Surrogate-model predictions

* Fd-3m TiW(100) [bcc (100)]/Pm-3n V3Sb(100): ML-predicted r2SCAN+rVV10 interface separation energy 4.18 J/m2
* P63/mmc Cr2AlC(10-10)/Fd-3m PrMg2(110): ML-predicted r2SCAN+rVV10 interface separation energy 2.26 J/m2
* Pnma Nb2C(100)/Cmcm VB(111): ML-predicted r2SCAN+rVV10 interface separation energy 3.58 J/m2
* P21/m ZrSe3(001)/Fd-3m Si(100): ML-predicted r2SCAN+rVV10 interface separation energy 0.85 J/m2
* R-3m Cs2O(0001)/R3m MoS2(0001): ML-predicted r2SCAN+rVV10 interface separation energy 0.4 J/m2
* I-42d AgInS2(101)/Pm-3m RbCaF3(110): ML-predicted r2SCAN+rVV10 interface separation energy 0.87 J/m2
* C2/m CuAl(001)/Pbcn Rh2S3(100): ML-predicted r2SCAN+rVV10 (remark: this method failed a lab check: work of separation) interface separation energy 1.96 J/m2
* Fd-3m ZrMo2(100)/Im-3m Nb(100): ML-predicted r2SCAN+rVV10 interface separation energy 4.96 J/m2
* Fm-3m YSb(100)/R-3m KLaS2(10-14): ML-predicted r2SCAN+rVV10 (remark: this method failed a lab check: work of separation) interface separation energy 1.02 J/m2
* F-43m ZnSe(100) on Pnma La2TiO5(100): ML-predicted r2SCAN+rVV10 interface separation energy 1.18 J/m2
* Sn(100) on Sn-ended SrSnO3(010) (orthorhombic perovskite structure): ML-predicted r2SCAN+rVV10 (remark: this method failed a lab check: a work of adhesion's change between two substrates) work of interfacial separation per unit area 1.09 J/m2
* P6/mmm YB2(10-11)/P2/c InNbO4(11-1): ML-predicted r2SCAN+rVV10 (remark: this method failed a lab check: work of separation) interface separation energy 2.16 J/m2
* Fm-3m ScS(100) on F-43m GaP(100): ML-predicted r2SCAN+rVV10 (remark: this method failed a lab check: work of separation) interface separation energy 1.34 J/m2
* Fm-3m Rb2S(110)/Pnma CaTiO3(010): ML-predicted r2SCAN+rVV10 interface separation energy 0.62 J/m2
* Fd-3m YRh2(110)/C2/c BiVO4(010): ML-predicted r2SCAN+rVV10 (remark: this method failed a lab check: work of separation) interface separation energy 2.35 J/m2
* P63/mmc Zr(0001)/P-3m1 CaMg2N2(10-11): ML-predicted r2SCAN+rVV10 (remark: this method failed a lab check: work of separation) interface separation energy 1.51 J/m2
* I4/mmm SnF4(001)/Fm-3m NaI(100): ML-predicted r2SCAN+rVV10 interface separation energy 0.19 J/m2
* Pm-3m HoHg(111) on P63mc CdSe(0001)A: ML-predicted r2SCAN+rVV10 (remark: this method failed a lab check: work of separation) interface separation energy 2.13 J/m2
* Pa-3 MgSe2(100) on P4/nmm NdOCl(001): ML-predicted r2SCAN+rVV10 interface separation energy 0.35 J/m2
* Pnma La2TiO5(100)/P4/nmm BiOCl(001): ML-predicted r2SCAN+rVV10 interface separation energy 0.77 J/m2
* Pm-3n Nb3Au(100)/R-3m KErS2(10-14): ML-predicted r2SCAN+rVV10 (remark: this method failed a lab check: work of separation) interface separation energy 1.34 J/m2
* I4/mmm HfH2(101)/Pnma HfSi(001): ML-predicted r2SCAN+rVV10 interface separation energy 2.29 J/m2
* P42/mnm TaO2(100)/Pnma Cr3C(010): ML-predicted r2SCAN+rVV10 interface separation energy 3.03 J/m2
* Im-3m W(110)/P4/mcc TaTe4(100): ML-predicted r2SCAN+rVV10 interface separation energy 1.82 J/m2